Estimated by a model fitted to DFT

[surrogate r2SCAN+rVV10] tetragonal YSi₂(001) grown on perovskite LaRhO₃(001) (remark: this method failed a lab check: work of separation): work of separation = 2.6 J/m²